However they are worded, all statements below give machine-learned estimates of the named method's results, not calculations or measurements. Some random noise has been added.

In the ML-estimated HSE06 description of a single Ti vacancy as a nearest neighbour of F substituting for O in rutile TiO2, the binding energy (cost of moving the two defects far apart, all species neutral) is 3.5 eV.
In this work, the binding energy (cost of moving the two defects far apart, all species neutral) for the nearest-neighbour configuration of Ge on the Si sublattice and Sb substituting for C in 3C-SiC at the ML-estimated HSE06 level is 0.8 eV.
Modelling one C atom in place of a host Si atom paired with N substituting for Ge at nearest-neighbour distance in SiGe (remark: all defects neutral) with ML-estimated HSE06, one finds that the binding energy is 0.7 eV.
The predicted binding energy (cost of moving the two defects far apart, all species neutral) for the 1NN complex of Co occupying one Si site with the B_i defect in silicon, using ML-estimated HSE06, is 2.8 eV.
ML-estimated HSE06 predicts the binding energy (energy released when two neutral defects form a neutral pair) for the 1NN complex of Pt occupying one Zn site with a vacant S site in ZnS to be 2.57 eV.
Property: incremental interstitial binding energy; system: interstitial Ta attached to a cluster of four In substituted next to a vacancy in germanium (remark: all defects neutral); ML-estimated HSE06 value: 1.9 eV.
The neutral-state binding energy that ML-estimated HSE06 assigns to the nearest-neighbour pair of a single Se vacancy and the Sr_W substitutional defect in monolayer WSe2 is 1.8 eV.
We consider an extra N atom between lattice sites at the interface that Si(001) forms with Sn (remark: an idealized interface), for which the ML-estimated r2SCAN bulk-to-interface segregation energy is about -0.89 eV.
Within ML-estimated r2SCAN, the segregation energy (minimum dopant energy over interface sites minus its energy within the semiconductor) for an interface between Mo2B (relaxed from COD 1511240) and Ge(111) containing a substitutional Al atom (remark: an idealized interface) comes to -1.3 eV.
For the interfacial dopant segregation energy for the alpha-FeSi2 (tetragonal)/Si(001) interface with an interstitial Zr atom (remark: an idealized interface), the ML-estimated r2SCAN value is -2.46 eV.
The table lists the ML-estimated HSE06 pair stabilization energy (energy saved by combining two neutral defects into a neutral complex) for cubic BN containing H at an interstitial site and the Li_i defect as nearest neighbours as 1.6 eV.
Applied to one Br atom in place of a host Ge atom with one C atom in an interstitial position as its nearest neighbour in germanium, ML-estimated HSE06 gives the pair stabilization energy (energy saved by combining two neutral defects into a neutral complex) as 2.35 eV.
The ML-estimated r2SCAN result for the interfacial dopant segregation energy of substitutional S at the interface between Zr5Ge3 and Si(110) (remark: an idealized interface) is -3.4 eV.
Note that the ML-estimated r2SCAN bulk-to-interface transfer energy (dopant energy at the best interface site minus that in the semiconductor) for Al substituting for Si at the buried interface of PtSn4-covered Si(110) (remark: an idealized interface) is -1.7 eV.
Property: binding energy (separated minus paired, all defects neutral); system: the Cu interstitial and W substituting for Si on neighbouring sites in silicon; ML-estimated HSE06 value: 1.61 eV.
